Output of a DFT surrogate for possibly hypothetical materials (not simulated directly).

Ga0.875In0.125Sb/Ga0.25Al0.75As interface, (001) orientation, at the in-plane lattice constant of GaAs by ML-HSE06 with spin–orbit coupling (remark: this method failed a lab check) => CBO (Al0.75Ga0.25As − In0.125Ga0.875Sb) 0.2 eV
Ca2MgO3 (space group P-3m1), N on O's site by ML-r²SCAN with HSE06 band edges (remark: further charges may be stable) => charge-state transition level (0/-) referenced to the VBM 2.5 eV
Mg2Ru3Sn2 intermetallic (space group R3m) by ML-r²SCAN => heat of formation -0.1 eV atom⁻¹
ZrCO4 (space group I41/amd), neutral O vacancy, O-rich by ML-r²SCAN => E_form 4.7 eV
BiSc0.5Al0.5O3/Sr0.5Pb0.5Hf0.5Ti0.5O3 interface, (001) orientation, at the in-plane lattice constant of YScO3 by an ML model of a dielectric-dependent hybrid with spin–orbit coupling (remark: this method failed a lab check) => CBO (Sr0.5Pb0.5Hf0.5Ti0.5O3 − BiAl0.5Sc0.5O3) 0.3 eV
Ga0.5625Al0.4375As/Al0.125In0.875As interface, (001) orientation, at the in-plane lattice constant of GaAs by ML-HSE06 with spin–orbit coupling (remark: this method failed a lab check) => CBO (In0.875Al0.125As − Al0.4375Ga0.5625As) -0.8 eV
Pt3Sn on diamond(111) by ML-r²SCAN with HSE06 band edges (remark: this method failed a lab check) => Schottky barrier height for electrons 4.2 eV
AlN0.375P0.625/AlAs0.5625Sb0.4375 on In0.75Al0.25As(001) by ML-HSE06 with spin–orbit coupling (remark: this method failed a lab check) => VBO (AlN0.375P0.625 − AlAs0.5625Sb0.4375) -0.4 eV
tetragonal La2O2Te (103) with an orthorhombic BaB2Se6 (001) overlayer by ML-r²SCAN+rVV10 (remark: this method failed a lab check) => work of separation per unit area 0.4 J/m2
Ta2Ir intermetallic (space group I4/mmm), (110)-oriented surface by ML-GGA-PBEsol => electron work function 4.6 eV
TcLiO2F4 (space group P-421m) by ML-r²SCAN+rVV10 => effective mass of holes 25 mₑ
ZnS (001) with an AuAl2 overlayer by ML-r²SCAN => interfacial energy σ 0.7 J/m2
Si4As3 (space group I-43d) by ML-r²SCAN => electrical resistivity at 300 K 43 μΩ-cm
rubidium silver palladium sulfide (Rb2Ag2PdS4) (space group Fddd) by ML-r²SCAN => heat of formation -0.6 eV atom⁻¹
amorphous (SiO2)0.626(TiO2)0.257(La2O3)0.117 by ML-r²SCAN+rVV10 (remark: a learned potential made the glass) => energy of formation -3.2 eV atom⁻¹
stack of two NbMoS4 monolayers by ML-r²SCAN+rVV10 (remark: this method failed a lab check) => separation energy per unit area 0.38 J/m2
radium magnesium uranium oxide (Ra2MgUO6) (space group Cc), temperature: 300 K by ML-r²SCAN => lattice thermal conductivity κl in the absence of isotopic disorder 2.4 W m-1 K-1
europium yttrium indium oxide (EuYIn2O6) (space group P1), vanadium substituting for Y by ML-r²SCAN with HSE06 band edges (remark: further charges may be stable) => charge-state transition level (0/-) referenced to the VBM 3.0 eV
Ga0.25In0.75As/Mg0.25Zn0.75Te interface, (001) orientation, at the in-plane lattice constant of In0.5625Ga0.4375As by ML-HSE06 with spin–orbit coupling (remark: this method failed a lab check) => CBO (Zn0.75Mg0.25Te − In0.75Ga0.25As) 1.5 eV
monolayer Bi2Te3 on TaC(100) by ML-r²SCAN+rVV10 with HSE06 band edges (remark: this method failed a lab check) => Schottky barrier height for electrons -0.9 eV
Zr3Sb2Se9S3 (space group P21/m) by ML-HSE => predicted band gap 0.8 eV
ω-Hf, dilute-limit Al incorporation by ML-r²SCAN => solution enthalpy referenced to the pure solute element -0.5 eV
MgGaSnAs3 (space group P2221) by ML-r²SCAN+rVV10 => bulk modulus K 60 GPa
C10H15N3O8 (space group P21) by ML-r²SCAN+rVV10 => bulk modulus K 19 GPa